Properties predicted by machine learning for real and hypothetical materials.

[ML-r²SCAN+rVV10] tetragonal ZrAu2AsP (space group No. 129), (112) face: workfunction = 4.7 eV
[ML-r²SCAN+rVV10] Ba3V3ZnFeSb11 (space group Cmmm): formation energy from the elements = -0.5 eV atom⁻¹
[ML-DFT-r2SCAN] tetragonal CsCu2Se2 (space group No. 139): intrinsic resistivity at 300 K = 55 μΩ cm
[ML-DFT-r2SCAN] tetragonal LaRhO3 (space group No. 139): static relative permittivity = 23
[ML-r²SCAN+D3] GaAsTeS glass (atomic ratio Ga:As:Te:S = 10:41:11:38) (remark: a learned potential made the glass): ΔE_f = -0.1 eV atom⁻¹
[ML-DFT-r2SCAN] orthorhombic LuYO3 (space group No. 73): α_V/3 at 300 K = 7 ppm/°C
[ML-r²SCAN+rVV10] monoclinic PbSnS2 (space group No. 14): K_0 = 33 GPa
[ML-r²SCAN+rVV10] Rb4HBr2I (space group P2/m): effective mass of electrons = 0.7 mₑ
[ML-DFT-HSE06] rhombohedral TiSiOF6 (space group No. 161): ion-clamped dielectric constant = 2.2
[ML-HSE06+SOC] InAlAs (37.5% In)–Al0.625Ga0.375As0.625Sb0.375 heterointerface on InP(001) (remark: this method failed a lab check): barrier height for electrons going from In0.375Al0.625As to Al0.625Ga0.375As0.625Sb0.375 = 0.3 eV
[ML-DFT-r2SCAN] CaAlSiH (space group P3m1): m_h* = 0.4 mₑ
[ML-DFT-r2SCAN] rhombohedral Sc2GeSe (space group No. 166), neutral vacancy on the Se sublattice, under selenium-rich conditions: E_form = 4.7 eV
[ML-DFT-r2SCAN] orthorhombic Ta8NbNi6Pd2 (space group No. 29): intraband plasma energy at the r2SCAN level = 2.9 eV
[ML-r²SCAN with HSE06 band edges] orthorhombic Sr2GeO4 (space group No. 62), Ni-on-Ge substitution, growth conditions most conducive to defect formation (remark: further charges may be stable): defect formation energy E^f for a mid-gap Fermi level = 1.1 eV
[ML-r²SCAN with hybrid band edges] amorphous Ba0.7Ta0.3O1.45/4H-SiC interface (remark: a learned potential made the glass; this method failed a lab check): conduction band offset (Ba0.7Ta0.3O1.45 relative to 4H-SiC) = 0.0 eV
[an ML model of a learned potential] Ta–Sc–O glass (23.8 at.% Ta, 6.7 at.% Sc and 69.5 at.% O): mass density (ρ) = 6.1 g/cm3
[ML-DFT-r2SCAN] tetragonal Sr2NiPt3O4 (space group No. 115): ħω_p = 2.9 eV
[ML-DFT-r2SCAN] orthorhombic CaZnOSe (space group No. 62): effective mass of electrons = 0.26 mₑ
[ML-DFT-HSE06] trigonal RaRu2O6 (space group No. 162): predicted VBM–CBM gap = 2.2 eV
[ML-r²SCAN with hybrid band edges] amorphous ZrO1.45N0.36/4H-SiC interface (remark: a learned potential made the glass; this method failed a lab check): conduction band offset (Zr1O1.45N0.36 relative to 4H-SiC) = -0.2 eV
[ML-HSE06 on a learned potential's paths] monoclinic InV3O9 (space group No. 11), v_In migration, ion charge: 3, path: the easiest: migration barrier = 1.9 eV
[ML-r²SCAN+rVV10] monoclinic MoO2 (10-1) covered by monoclinic V2O5 (001), lattice match 4 (remark: this method failed a lab check): interfacial work of separation = 0.9 J m-2
[ML-r²SCAN+rVV10] cubic CsH (100) covered by hexagonal Ti2AlC (0001) (remark: this method failed a lab check): interfacial work of separation = 1.1 J m-2
[ML-r²SCAN+rVV10] KW2N4 (space group Pmm2), (001) surface: specific surface energy = 0.4 J m-2
[ML-r²SCAN+rVV10 with HSE06 band edges] Pt3Sn (111) on top of YAlO3 (010): n-SBH = 4.5 eV
[an ML model of a dielectric-dependent hybrid+SOC] KNbO3–La0.5Y0.5ScO3 heterointerface on KTaO3(001) (remark: this method failed a lab check): barrier height for holes going from KNbO3 to La0.5Y0.5ScO3 = 0.1 eV
[ML-DFT-r2SCAN] Ca5(PO4)3F (space group P63/m): static relative permittivity = 10
[ML-DFT-r2SCAN] orthorhombic LiB6C8N6 (space group No. 25), neutral vacancy on the N sublattice, under nitrogen-rich conditions: E_form = 6.2 eV
[ML-DFT-HSE06] orthorhombic HoLiB4 (space group No. 55) (remark: 4f levels left out): predicted VBM–CBM gap = 0.0 eV
[ML-r²SCAN+U] monoclinic Ag2Cu9CdV6O26 (space group No. 6): formation energy from the elements = -1.5 eV atom⁻¹
[ML-DFT-r2SCAN] rhombohedral ZrAg2Zn9 (space group No. 166), neutral vacancy on the Zr sublattice, under zirconium-rich conditions: E_form = 2.3 eV
[ML-r²SCAN+rVV10] monoclinic Sn8H20NiO4Si2S4 (space group No. 14): effective mass of electrons = 2.6 mₑ